Machine-learning estimates for known or invented materials:

Y₃Pt₂Ge₃ (space group No. 156) by ML-r2SCAN => formation energy per atom -1.1 eV atom⁻¹
C₉H₁₁FAl₂O₅ (space group No. 4) by ML-r²SCAN+rVV10 => hole mass 11 m0
Sr₂In₃Ge (space group No. 8) by ML-r2SCAN => modulus of elasticity in shear 20 GPa
RhSnCl₅ (space group No. 19) by ML-HSE06 => estimated E_gap 3.1 eV
(101̄0)-oriented V₂NiAl₃ surface (space group No. 194) by ML-r2SCAN => vacuum work function 4.2 eV
amorphous Ta48Lu35Hf17 oxide by ML-r2SCAN (remark: a learned potential made the glass) => DC dielectric constant 17
Mo(111)/1L-Bi₂Se₃ contact by ML-r²SCAN+rVV10 => unrelaxed work of separation W_sep 4.4 J/m²
cubic TbHg(100) deposited on hexagonal Li₃P(101̄1) by ML-r²SCAN+rVV10 (remark: this method failed a lab check) => interfacial work of separation 1.3 J/m²
Cs₂SnTe₃ (space group No. 61) by ML-HSE06+D3 => formation energy per atom -0.8 eV atom⁻¹
(201)-oriented CaPd₄Si₂ surface (space group No. 65) by ML-r2SCAN => vacuum work function 4.1 eV
Zn₂Cd₃In₂Te₄S₄ (space group No. 1) by ML-r2SCAN => r2SCAN electronic dielectric constant 7.0
PdSi on top of Ga₂AsSb(110) by ML-r2SCAN => energy per unit interface area 0.5 J/m²
(0001)-oriented NpO₂F₂ surface (space group No. 166), from the bulk band edges by ML-r²SCAN+rVV10 => ionisation energy 8.1 eV
ZrPtMg (space group I4mm) by ML-r2SCAN => bulk modulus K 115 GPa
InₓGa₁₋ₓSb (x = 0.0625)–MgS heterointerface, strained to GaSb (110) by ML-HSE06+SOC (remark: this method failed a lab check) => CBM of MgS relative to In₀.₀₆₂₅Ga₀.₉₃₇₅Sb 0.2 eV
Mg2BAlO5 (space group Ima2), (231) surface by ML-r2SCAN => ionisation energy 5.8 eV